Machine-learning estimates, not calculations

Q: What does ML-predicted HSE06 give for a nearest-neighbor pair of a vacancy on the O site and W on the In site in cubic In2O3?
A: The binding energy (positive if they attract) (W_In(+3) + v_O(+1) + 2 e⁻ → W_In–v_O(+2)) is 0.15 eV.

Q: What does surrogate HSE06 give for interstitial gallium diffusion in ZnO [P63mc] (wurtzite, charge +1)?
A: The kinetic barrier to long-range diffusion is 0.75 eV.

Q: What does surrogate HSE06 give for the 1NN complex of a single Mn atom replacing Zr with one Sn atom in place of a host Si atom in zircon, ZrSiO4?
A: The association energy for Mn_Zr(-2) + Sn_Si(-1) → Mn_Zr–Sn_Si(-3) is -0.18 eV.

Q: What does ML-predicted HSE06 give for the C_B substitutional defect next to substitutional Cl on the N site in bulk hexagonal BN (remark: shallow levels aren't counted)?
A: The +1/-1 ionization level above the VBM is 4.58 eV.

Q: What does ML-predicted HSE06 give for La on interstitial sites [+3] in zinc-blende AlAs?
A: The energy barrier for diffusion (excluding formation) is 1.72 eV.

Task: estimate the estimated HSE06 result for a nearest-neighbor pair of P substituting for O and substitutional Cd on the Si sublattice in quartz (SiO2) [P3221].
Answer: pair binding energy (Cd_Si(-2) + P_O(+1) → Cd_Si–P_O(-1)) 3.59 eV

Q: What does surrogate HSE06 give for Te at a site normally held by O adjacent to a vacancy on the O sublattice in α-Al2O3 [R-3c]?
A: The complex binding energy with E_F at mid-gap is 1.41 eV.

Q: What does ML-HSE06 give for an extra Zr atom between lattice sites immediately neighbouring the Li_i defect in monoclinic ZrO2 [P21/c]?
A: The association energy for Li_i(0) + Zr_i(-1) → Li_i–Zr_i(-1) is 0.68 eV.

Q: What does ML-HSE06 give for Si at a site normally held by Zr paired with Sr occupying one Hf site at nearest-neighbour distance in HfZrO4 [Pc] (an ordered alloy)?
A: The binding energy with the Fermi level at mid-gap is 0.79 eV.

Task: estimate the ML-predicted r2SCAN result for As on interstitial sites with charge -1 in rutile SnO2.
Answer: activation energy for migration 0.92 eV

Q: What does estimated HSE06 give for Cu on Si's site next to a vacancy of N in orthorhombic Si2N2O?
A: The binding energy evaluated at mid-gap is 3.94 eV.

Q: What does ML-predicted HSE06 give for Al on the Y sublattice immediately neighbouring the Cl_O substitutional defect in bixbyite Y2O3?
A: The binding energy of the neutral pair is 1.28 eV.

Q: What does ML-predicted HSE06 give for Sc on Ce's site next to Zn on Ce's site in fluorite CeO2 (remark: shallow levels aren't counted)?
A: The transition level above valence band (-1/-3) is 1.32 eV.

Q: What does ML-estimated HSE06 give for the Ag_Si-Ge_Si pair in diamond cubic Si [Fd-3m] (remark: shallow levels aren't counted)?
A: The energy of the +1/0 transition above the valence band top is 0.19 eV.

Q: What does ML-estimated HSE06 give for Se at an As site paired with substitutional Zr on the Ga sublattice in zinc-blende GaAs?
A: The binding energy (positive if they attract) (Se_As(+1) + Zr_Ga(+1) → Se_As–Zr_Ga(+2)) is -0.33 eV.

Task: estimate the ML-estimated HSE06 result for an interstitial vanadium atom complexed with Cd incorporated on the Si sublattice in 4H-SiC [P6₃mc, hexagonal] (remark: shallow levels aren't counted).
Answer: acceptor ionization energy (0/-) 2.41 eV